Estimates from a network trained on simulations for materials that may not exist (not calculations)

ML-DFT-r2SCAN gives Y2Pd3SbGa4 (P-4m2, #115) a free-carrier plasma frequency of 4.53 eV.
ML-DFT-r2SCAN predicts that Hf2Re3B6 (C2/c) has a predicted bandgap energy of 0.00 eV.
ML-DFT-r2SCAN gives ZrPdZn (P-62m) a free-carrier plasma frequency of 3.42 eV.
ML-r²SCAN+rVV10 gives SbGaS4 (C2, #5) a predicted bandgap energy of 1.65 eV.
ML-r²SCAN+rVV10 predicts that YI3 (0001) grown on BaSe3 (100) (remark: this method failed a lab check) has an interface separation energy of 0.20 J/m².
ML-DFT-r2SCAN predicts that LaZr2Sn (Cmcm, #63) has a free-carrier plasma frequency of 2.21 eV.
ML-DFT-r2SCAN gives the (01-12) face of SrVO2(O2) (R-3c, #167) an E_surf of 0.41 J/m².
ML-DFT-HSE06 gives dicalcium germanate (P21/c, #14) an electronic dielectric constant of 3.10.
ML-DFT-r2SCAN gives CaF4Al (Cmmm, #65) a predicted bandgap energy of 1.56 eV.
ML-DFT-r2SCAN gives amorphous SiO2/HfO2 with an oxide layer of 75% Ca and 25% C (remark: a learned potential made the glass; this method failed a lab check; the HfO2 is largely crystalline) a threshold voltage shift of -0.805 V.
ML-PBEsol+U predicts that YRhB2O6 (C2/c, #15) has a static dielectric constant of 11.2.
ML-r²SCAN with HSE06 band edges gives Mg on In's site in Ag2ZnIn2S5 (Cm) (remark: further charges may be stable) a (0/-) acceptor level above the valence band of 0.10 eV.
ML-r²SCAN+rVV10 with HSE06 band edges predicts that the Cu2ZnGeTe4 (100)/ZnSnSb2 (110) interface has a valence band offset ΔE_v (positive if lower in ZnSnSb2) of -0.14 eV.
ML-r²SCAN+rVV10 with HSE06 band edges predicts that the Ge2Sb2Te5 (0001)/BP (111)B interface has a valence band offset ΔE_v (positive if lower in BP) of 0.39 eV.
ML-DFT-r2SCAN gives the neutral point defect v_{S} in NpU2Se2S (Cmcm, #63) (S-rich) an E_form of 4.74 eV.
ML-DFT-r2SCAN predicts that LaSm6AlSe2S9 (C2/c, #15) has a formation energy of -2.21 eV atom⁻¹.
ML-DFT-r2SCAN gives Ce4TeAt3O4 (I4cm, #108) an electronic dielectric constant of 7.12.
ML-PBE0 gives the point defect Cr_{Al} in aluminium nitride (P63mc, #186) (remark: further charges may be stable) a (0/-) acceptor level above the valence band of 3.81 eV.
an ML model of a dielectric-dependent hybrid + spin-orbit coupling predicts that the YScO3/NaNbO3 heterojunction on AgTaO3(001) (remark: this method failed a lab check) has a valence band offset ΔE_v (positive if lower in NaNbO3) of 0.01 eV.
ML-DFT-r2SCAN predicts that Ba2Ta2TeCS2 (P-62m, #189) has a bulk modulus K of 84 GPa.
ML-DFT-r2SCAN predicts that Ti3Ir on AlGaN2(0001) has an interfacial energy σ of -1.01 J/m².
ML-r²SCAN+rVV10 gives Rb4HgPdS2Cl12 (C2/c, #15) a CBM effective mass of 2.40 m_e.
ML-DFT-PBEsol predicts that SmTaB4 (P6/mmm, #191) has a bulk resistivity at room temperature of 8.1 μΩ-cm.
an ML model of a dielectric-dependent hybrid + spin-orbit coupling gives the β-(InxGa1−x)2O3 (x = 0.25)/β-Ga2O3 heterojunction on β-Al0.75In0.5Ga0.75O3(001) (remark: this method failed a lab check) a valence band offset ΔE_v (positive if lower in β-Ga2O3) of 0.02 eV.